Estimated by a model fitted to DFT

monoclinic HfO2, Na_Hf-Sn_Hf pair; estimated HSE06; binding energy of the neutral pair: 0.31 eV
ZrO2 (P42/nmc), +3 state of Al_i, tetragonal; surrogate HSE06; hopping barrier for long-range diffusion: 2.13 eV
C (Fd-3m), Cl on C's site next to P on C's site; estimated HSE06 (remark: shallow levels aren't counted); 0/-1 transition level relative to the CBM (downward): 1.94 eV
cubic Y2O3, nearest-neighbour configuration of the Ca_Y substitutional defect and Ag substituting for Y; ML-predicted HSE06; binding energy (positive if they attract) (between neutral defects): 0.82 eV
rock-salt MgO, interstitial S atom in the -2 charge state; ML-estimated r2SCAN; migration energy: 1.89 eV
sinoite (Si2N2O), one Mn atom in place of a host Si atom immediately neighbouring the Sc_Si substitutional defect; ML-estimated HSE06 (remark: shallow levels aren't counted); ε(0/-1) referenced to the valence band edge: 1.97 eV
hexagonal La2O3, I_O substitutional defect and the Li-on-La substitution on neighbouring sites; ML-HSE06; binding energy in the neutral charge state: 5.4 eV
zinc-blende InP, silver in place of one indium atom paired with aluminum on the indium site; ML-HSE06; binding energy, neutral complex from neutral partners: 0.06 eV